Estimates, from a fitted model

# ML-estimated modulus of rigidity [GPa]; ML-estimated incompressibility [GPa]
Ni-Sr-Sn compound NiSr2Sn3 is 26.3 46.1
ZnH4WO6 is 19.7 40.3
Cmcm Sr0.05Ca0.95SO4 is 28.0 53
Cu6In5 is 35.1 85
Dy2Se3 (dysprosium selenide) is 32.8 71
Mn-Ce compound Mn23Ce6 is 42.2 82
Ni3Al2(SeO4)3 is 56 94
Ca-Nd compound Ca0.4Nd0.6 is 12.4 23.9
Nd3HoSi3O12 is 63 142
MoC (molybdenum carbide) (Fm-3m) is 203 341
Cr2SnC (chromium tin carbide) (P6_3/mmc) is 64 148
Li2Sm2Ho3Nb3O16 is 66 130
I4/mmm YGe2Pt2 is 25.8 145
CrAu0.75Mg0.25Te4 (chromium gold magnesium telluride) is 21.6 41.2
AuC(GeN)4 is 26.1 47.5
GaMnF5 (gallium manganese fluoride) is 36.5 78
R3c B2H6Se3S12 is 5.6 10.8
AuLiO2 is 41.9 88
PrB (praseodymium boride) is 39.4 68
LiSnN (lithium tin nitride) is 37.8 50
Ca3Si2 (calcium silicide) is 29.5 47.9
Co6P is 77 196
VRh2 is 109 236
Ca3Yb4O9 (calcium ytterbium oxide) is 62 125